Crystal & Space group & Functional & μ_0M_s [T] \\
\hline
tetragonal CoNi$_4$Li$_5$As$_5$ & P4/n & ML-r2SCAN & 0.008 \\
monoclinic ReMnSr$_2$O$_6$ & P2/c & ML-HSE06 & 0.291 \\
tetragonal Sr$_2$FeO$_8$V & I-4 & ML-r2SCAN & 0.017 \\
Sc6CuAl5 & Cmmm & ML-r2SCAN & 0.030 \\
tetragonal Cu$_8$CrNbO$_{13}$ & P4/mmm & ML-r2SCAN & 0.007 \\
monoclinic V$_2$Eu$_2$BaGe$_3$O$_{15}$ & C2 & ML-r2SCAN & 0.433 \\
monoclinic Y$_2$Gd$_2$Na$_2$O$_3$NI$_5$ & C2/m & ML-HSEsol & 0.000 \\
rhombohedral Zr$_4$NiMg$_3$N$_8$ & R-3m & ML-r2SCAN & 0.006 \\
monoclinic KEuC$_2$O$_6$ & C2/c & ML-r2SCAN & 0.536 \\
tetragonal Co$_8$Mn$_4$Zr$_3$B$_3$ & I4/mcm & ML-r2SCAN & 1.025 \\
monoclinic MnTeSe$_4$ & P2/m & ML-r2SCAN+rVV10 & 0.274 \\
Ta16AlIn4Cu3C8 & C2/m & ML-r2SCAN & 0.020 \\